K12BeCd5Te12 (R3m, #160); ML-r2SCAN+rVV10; formation enthalpy -1.0 eV atom⁻¹
YOF (P21/c), neutral Y vacancy, Y-rich; ML-r2SCAN; formation enthalpy 14.6 eV
Th2Mn3Si (R-3m, #166), (01-12) slab; ML-r2SCAN; surface formation energy 1.4 J/m²
BaZrO3/SrZr0.5Sn0.5O3, coherently strained to (001)-oriented GdScO3; an ML model of a dielectric-dependent hybrid+SOC (remark: this method failed a lab check); valence band discontinuity ΔEv (positive if higher in BaZrO3) 0.3 eV
CuInTiSe2S (Cmcm, #63); ML-r2SCAN; bulk resistivity at room temperature 116 uOhm cm
AlHfTaO6 (Pbcn, #60), neutral O monovacancy, O-rich; ML-r2SCAN; formation enthalpy 6.8 eV
crystalline Be3Lu on an a-Al2O3 substrate, with 7 interfacial O atoms per nm²; ML-r2SCAN (remark: a learned potential made the glass; this method failed a lab check); Φm,eff 3.3 eV
Ti8Cu9Si7N14 (I4/mmm, #139), (103) slab; ML-r2SCAN; electron work function 4.1 eV
K2Ca(SeO3)2 (I41/a); ML-HSE06; estimated energy band gap 5.9 eV
Na3AlV2O8 (P-3m1); ML-r2SCAN; effective mass of holes 2.6 m₀
NiPt2Zn (P31m, #157), neutral Pt monovacancy, Pt-rich; ML-r2SCAN; formation enthalpy 1.4 eV
C2/c SrGeO3(10-1) on Pn-3m Cu2O(110); ML-r2SCAN+rVV10 with HSE06 band edges; valence band discontinuity ΔEv (positive if higher in SrGeO3) -3.3 eV
Sr6Ta5O18 (R-3, #148), (10-14) slab; ML-r2SCAN; electron work function 2.3 eV
trigonal Ta2C(0001) on a rhombohedral SrUO4(01-12) substrate; ML-r2SCAN+rVV10 with HSE06 band edges (remark: this method failed a lab check); Schottky barrier height for electrons 0.5 eV
ML MoSSe (Se side down)/Fe(100) interface; ML-r2SCAN+rVV10 with HSE06 band edges (remark: this method failed a lab check); Schottky barrier height for electrons 0.6 eV
monolayer GaTe on Bi(01-12); ML-r2SCAN+rVV10 with HSE06 band edges (remark: this method failed a lab check); Schottky barrier height for electrons 0.6 eV
SrAl2Se4 (P4/nbm, #125); ML-r2SCAN+rVV10; CBM effective mass 0.4 m₀
TmCuGa3 (I4mm, #107); ML-PBEsol; bulk resistivity at room temperature 15 uOhm cm
Cd(0001) bonded to WO3(001) (monoclinic tungsten trioxide type); ML-r2SCAN+rVV10 with HSE06 band edges; Schottky barrier height for electrons 0.3 eV
KYNb4Se2O16 (Pnma, #62); ML-HSE06; estimated energy band gap 3.9 eV
K2ThTiHgTe8 (P31m), (11-22) surface; ML-r2SCAN+rVV10; surface formation energy 0.3 J/m²
KNaScInO4 (R3m); ML-r2SCANh (remark: without LO-TO splitting); maximum zone-center phonon frequency (no LO-TO splitting) 587 1/cm
CaPdGe3 (I4mm, #107), (213) slab; ML-BEEF-vdW, on RPBE's structures; BEEF-vdW-computed energy of adsorption for OOH 2.3 eV
LaMn2Ge2 (I4/mmm, #139), (105) slab; ML-r2SCAN; surface formation energy 1.2 J/m²